Surrogate-model predictions for real and hypothetical materials (not first-principles results)

## Co-Cu-Al compound CoCu₂Al₄ (Cmmm, orthorhombic)
ML-DFT-r2SCAN results
cohesion energy: 4.16 eV per atom

## Sr-Pd-Pt-In compound Sr₂PdPtIn₄ (Amm2, orthorhombic)
ML-DFT-r2SCAN results
ε2 at 633 nm: 14.7

## In10Se3 (R-3m)
ML-r²SCAN+rVV10 results
phonon contribution to the Helmholtz free energy (T = 1000 K): -575 meV atom⁻¹

## MgGa4As4Se (R3m), neutral Se vacancy, Se-rich
ML-r²SCAN+rVV10 results
formation energy of the unrelaxed defect: 4.11 eV

## strontium platinum oxide (Sr₂PtO₄) (P2₁/c, monoclinic)
ML-DFT-r2SCAN results
total infrared intensity: 4242 km/mol

## yttrium iridium iron carbide (Y₂IrFeC) (P4/mmm, tetragonal)
ML-DFT-r2SCAN results
real part of the dielectric function at 633 nm: 1.2

## NbW7 (R-3m)
ML-DFT-r2SCAN results
L*: 79.4

## C₁₀H₂₄PaCl₂B₄S₂ (P1̄, triclinic)
ML-r²SCAN and r²SCAN+rVV10 results
frequency of the highest polar LO mode: 3133 cm⁻¹